formula	space group	case	method	remark	result
PbTiO3/CaZr0.25Ti0.75O3 on PbTiO3(001)	-	-	an ML model of a dielectric-dependent hybrid+SOC	this method failed a lab check	hole barrier from the first layer into the second 1.26 eV
Bi(0001) on CaMoO4(001) (scheelite structure)	-	-	ML-r²SCAN+rVV10	this method failed a lab check	work of separation 0.28 J/m²
rhombohedral Ca₃Pd₆SiGe₂	R3̄m	vacancy-mediated palladium self-diffusion, path: the easiest	ML-r²SCAN on a learned potential's paths	-	migration barrier 1.11 eV
amorphous Hf₀.₆Mg₀.₂₄Zr₀.₁₂Si₀.₀₄O₁.₄₈₅N₀.₁₈₄	-	-	ML-r²SCAN+rVV10	a learned potential made the glass	density 7.69 g/cm³
amorphous 40La₂O₃·46.2TiO₂·13.8Ta₂O₅	-	-	ML-r2SCAN	a learned potential made the glass	static dielectric constant 23.5
hexagonal Zr₆GaC₄	P6₃/mmc	(202̄1) facet	an ML model of the study of adsorption in HSE06+D4 (starting from r²SCAN's structures)	-	adsorption energy of Cl by HSE06+D4 -3.30 eV
Cd2ZnSe3	Imm2	interstitial Se	ML-HSE06	further charges may be stable	transition level above valence band (+1/0) 0.28 eV
Ia-3 In2O3(100) on Ibam SiS2(110), fit 2	-	-	ML-r²SCAN+rVV10 with HSE06 band edges	-	valence offset (film less substrate) -0.10 eV
tetragonal Sr₂Sn₂OS₂F₂	I4/mmm	-	ML-HSE06	-	electronic permittivity 6.64
hexagonal MnFeCoSn₄O₁₂	P6₃mc	-	ML-HSE06	-	electronic permittivity 4.39
amorphous 97HfO₂·3TiO₂	-	-	ML-r2SCAN	a learned potential made the glass	static dielectric constant 19.5
Hf10Ge9TeO40	C2	Ga on Hf's site	ML-r²SCAN with HSE06 band edges	further charges may be stable	transition level above valence band (0/-1) 1.07 eV
tetragonal Zn₃CoAl₈O₁₆	P4̄m2	-	ML-r²SCAN+U	-	energy of formation -2.97 eV per atom
tetragonal Ru₂Si₃	P4̄c2	-	ML-r2SCAN	-	hole mass 0.323 m_e
monoclinic Ge₂SiTe₄	P2₁/c	(110) facet	ML-r²SCAN+rVV10	-	surface energy 0.21 J/m²
1L-GeSe contacted by TiC(100)	-	-	ML-r²SCAN+rVV10	-	unrelaxed work of separation 0.90 J/m²